Surrogate-model predictions

Crystal  Functional  Remark  W_sep [J m-2]
ThRh3(100)/ZnAl2Te4(100) stack  ML-estimated r2SCAN+rVV10  this method failed a lab check: work of separation  2.64
Fm-3m Rh(110) on I4/mmm Ca2ZnN2(001)  ML-estimated r2SCAN+rVV10  this method failed a lab check: work of separation  2.01